At the ML-HSE06 hybrid DFT level, Si₂₈Ta₆.₂Y₂.₂O₄₁.₄N₂₂.₃ glass (remark: a learned potential made the glass) shows an estimated E_gap (incl. tail states) of 3.48 eV.
At the ML-r2SCAN with HSE06's shift level, indium-germanium-tellurium-sulfur glass (7 at.% In, 16 at.% Ge, 11 at.% Te and 66 at.% S) (remark: a learned potential made the glass; this method failed a lab check) shows an estimated Tauc-plot optical bandgap of 1.69 eV.
According to ML-r2SCAN+rVV10 with HSE06 band edges, Ag (110) on a Pr₂O₂Se (0001) substrate (remark: this method failed a lab check; 4f levels left out) has a Schottky barrier height for electrons of 1.38 eV.
At the ML-DD-r2SCANH with spin-orbit coupling level, Cd₂ZnTe₃ (Cc) shows an estimated VBM–CBM gap of 1.76 eV.
According to ML-r2SCAN meta-GGA, ScMo₆S₈ (R3̄) has a formation enthalpy of -1.00 eV/atom.
According to ML-r2SCAN+rVV10, MgAg (111)/MgTe₂O₅ (010) (remark: this method failed a lab check) has an ideal work of separation of 1.58 J m⁻².
According to ML-r2SCAN+U, Ho₂₁Ta₂VCr₇O₄₉ (Amm2) (at 300 K) has a k_L (no isotope scattering) of 5.2 W/m-K.
At the ML-r2SCAN+rVV10 level, the PtTe₂/single-layer WSSe (Se side down) junction shows an unrelaxed W_sep of 0.28 J m⁻².